A machine-learned model estimated all of the following values to approximate the stated functional; they are not calculations or measurements. Some random noise has been added.

Within the ML-estimated r2SCAN approximation, the interfacial segregation energy (energy at the preferred interface site, taking the semiconductor interior as zero) for an extra Cu atom between lattice sites at the interface that SiGe(001) forms with CoSi (FeSi type) (remark: an idealized interface) takes the value -2.3 eV.
The predicted relaxed separation work (lower of the values for leaving the impurity on the film or on the substrate) for Cd(0001) on tetragonal zirconia-type ZrO2(101) with Cl at a dose of 7.7e14 cm^-2 where the two meet (remark: not checked against measurements), using ML-estimated r2SCAN, is about 0.3 J/m2.
In this work, the interfacial segregation energy for a substitutional Bi atom where Zr5Si3 meets Si(111) (remark: an idealized interface) at the ML-estimated r2SCAN level is -0.4 eV.
For the C interstitial at the interface of amorphous Al2Mg2O5 on Si(001) (remark: an idealized interface; a learned potential made the glass), the interface segregation energy (lowest-energy interface site minus semiconductor bulk site) expected from ML-estimated r2SCAN is -0.9 eV.
The predicted best-site segregation energy for an interstitial Pd atom located at the SiGe(001)/amorphous SiO1.22N0.52 boundary (remark: an idealized interface; a learned potential made the glass), using ML-estimated r2SCAN, is -0.5 eV.
Here the segregation energy (final minus initial energy as the dopant leaves the semiconductor interior for the best interface site) for an interface between TiAl3 and Si(001) containing C occupying one Si site (remark: an idealized interface) is given by ML-estimated r2SCAN as about -0.5 eV.
The relaxed adhesion energy (work per area to split the interface, minimized over which surface keeps the impurity) that ML-estimated r2SCAN+rVV10 assigns to Re(0001) bonded to tungsten carbide-type MoC(10-10) with 12.2 N atoms per square nanometre in between (remark: this method has passed no lab check, and failed one on pairs that react) is 2.5 J/m2.
The ML-estimated HSE06 number for the pairing energy (isolated neutral defects minus neutral pair, positive if bound) of a pair of adjacent defects in bixbyite Sc2O3 comprising the Cl_O substitutional defect and Mn at a site normally held by Sc is 1.3 eV.
If ML-estimated r2SCAN is used for one W atom in an interstitial position in the interfacial region of Gd3Si5/Si(110) (remark: an idealized interface), the resulting minimum segregation energy (interface minus semiconductor interior, at the most favourable site) is about -3.0 eV.
The ML-estimated r2SCAN result for the interfacial segregation energy (energy at the preferred interface site, taking the semiconductor interior as zero) of the W/Ge(001) heterointerface hosting an extra F atom between lattice sites (remark: an idealized interface) is about -0.92 eV.
[ML-estimated HSE06] The binding energy (energy released when two neutral defects form a neutral pair) for Pt at an interstitial site paired with a single Zn atom replacing Ge at nearest-neighbour distance in SiGe, ordered as zinc blende (the real alloy is random) is about 1.80 eV.
The value we adopt for the ML-estimated HSE06 pair dissociation energy (energy needed to split the neutral pair into isolated neutral defects) of an empty Zn lattice site and interstitial N side by side in ZnTe (F-43m) is 1.51 eV.
When interstitial B placed at the Y-on-Ge(001) interface (remark: an idealized interface) is treated with ML-estimated r2SCAN, the segregation energy (energy change on moving the dopant from inside the semiconductor to its most stable interface site) is about -3.2 eV.
We report the ML-estimated r2SCAN interfacial work of separation (both surfaces relaxed, impurity retained by the one that binds it more strongly) for Ca(001) on B-ended aluminium diboride-type ZrB2(0001) with 13.5 atoms/nm² of O between them (remark: not checked against measurements) as 0.4 J/m2.
